Zn2InAu6Si [No. 166] by ML-r2SCAN meta-GGA => interconnect figure of merit ρλ 13 ×10⁻¹⁶ Ω m²
Zn6Au5 [No. 12] by ML-r2SCAN meta-GGA => interconnect figure of merit ρλ 13 ×10⁻¹⁶ Ω m²
Ag5AuZn6 [No. 71] by ML-r2SCAN meta-GGA => interconnect figure of merit ρλ 9 ×10⁻¹⁶ Ω m²
CaLuGa4 [No. 71] by ML-r2SCAN meta-GGA => interconnect figure of merit ρλ 20 ×10⁻¹⁶ Ω m²
Sc2Sb2As3S [No. 82] by ML-r2SCAN meta-GGA => interconnect figure of merit ρλ 28 ×10⁻¹⁶ Ω m²
W3Co3C [Fd-3m] by ML-r2SCAN meta-GGA => interconnect figure of merit ρλ 19 ×10⁻¹⁶ Ω m²
Sr2Zn3In6TeAu3 [No. 129] by ML-r2SCAN meta-GGA => interconnect figure of merit ρλ 20 ×10⁻¹⁶ Ω m²
AgZn2 [C2/m] by ML-r2SCAN meta-GGA => interconnect figure of merit ρλ 9 ×10⁻¹⁶ Ω m²
Mg10Sc2MnAl [No. 150] by ML-r2SCAN meta-GGA => interconnect figure of merit ρλ 21 ×10⁻¹⁶ Ω m²
CsHg2Tl6 [P4/mmm] by ML-r2SCAN meta-GGA => interconnect figure of merit ρλ 21 ×10⁻¹⁶ Ω m²
TaAuGa [No. 74] by ML-r2SCAN meta-GGA => interconnect figure of merit ρλ 20 ×10⁻¹⁶ Ω m²
V2Fe3Co4 [No. 12] by ML-r2SCAN meta-GGA => interconnect figure of merit ρλ 12 ×10⁻¹⁶ Ω m²